ML estimates for possibly hypothetical materials (not simulated directly).

Crystal & Space group & Method & Predicted VBM–CBM gap [eV] \\
\hline
KAcP2S6 & P-1 & ML-hybrid DFT (HSE06) & 3.79 \\
Tl2NbSCl5 & I4mm, tetragonal & ML-hybrid DFT (HSE06) & 2.50 \\
CrBi2S & Fmmm, orthorhombic & ML-hybrid DFT (HSE06) & 0.00 \\
Ag16Mg8LuGa7F56 & C2/m, monoclinic & ML-hybrid DFT (HSE06) & 3.75 \\